Surrogate-model predictions

Crystal	Symmetry	System	Method	Result
wurtzite BeO	-	Pt_int^+2	ML-estimated r2SCAN	long-range migration barrier 1.68 eV
C	Fd-3m	Re hopping via vacancies, diamond-cubic, on C's site, paired with a vacancy of C, charge +1	ML-estimated r2SCAN	long-range migration barrier 7.99 eV
hexagonal La2O3	-	Ba on interstitial sites in charge state +2	surrogate HSE06	long-range migration barrier 1.2 eV
zinc-blende GaAs	-	interstitially diffusing S with charge +2	ML-estimated r2SCAN	migration barrier 1.1 eV
SiO2	-	+4 state of Zr interstitial, α-quartz	estimated r2SCAN	long-range migration barrier 1.03 eV
ZrO2	P21/c	Cu interstitial carrying total charge 0, monoclinic	estimated r2SCAN	migration enthalpy 1.79 eV
HfO2	P21/c	Au on interstitial sites carrying total charge +1, monoclinic	ML-HSE06	migration energy 2.38 eV
rhombohedral LiTaO3	-	S atom at an interstitial site in the +2 charge state	ML-estimated r2SCAN	diffusion barrier 1.17 eV
WSe2	P63/mmc	Cr migration by the interstitial mechanism, bulk 2H, charge +3	estimated HSE06	migration barrier 1.37 eV
AlN	P63mc	migration of interstitial Ge, wurtzite, charge +2	ML-r2SCAN	migration energy 1.04 eV
AlAs	-	interstitial Pd, q = +1, zinc-blende	surrogate r2SCAN	kinetic barrier to long-range diffusion 0.41 eV
zinc-blende BAs	-	interstitial Be, q = +2	ML-r2SCAN	kinetic barrier to long-range diffusion 1.07 eV
Ir	Fm-3m	O migration by the vacancy mechanism, fcc, on Ir's site, paired with a vacancy of Ir	ML-r2SCAN	migration barrier 1.65 eV
zinc-blende GaP	-	Ta in interstitial configuration in charge state +1	ML-predicted r2SCAN	diffusion barrier 1.46 eV
CaF2	-	+2 state of Nb in interstitial configuration, fluorite-type	estimated r2SCAN	activation energy for migration 2.38 eV
wurtzite ZnO	-	Zr on Zn moving with a neighbouring V_Zn, q = 0	ML-predicted r2SCAN	diffusion barrier 1.43 eV